Machine-learning estimates, not calculations

Formula & Theory & Remark & Work of separation W_sep [J/m^2] \\
\hline
Ca3Ti2O7 (100)/BaO2 (001) stack & surrogate r2SCAN+rVV10 & - & 1.32 \\
Rh (111)/YB2 (10-11) stack & surrogate r2SCAN+rVV10 & - & 4.2 \\
cubic GaN (110)/NaCl (110) stack & surrogate r2SCAN+rVV10 & - & 0.73 \\
Pd (111)/BaS (100) stack & surrogate r2SCAN+rVV10 & this method failed a lab check: work of separation & 1.39 \\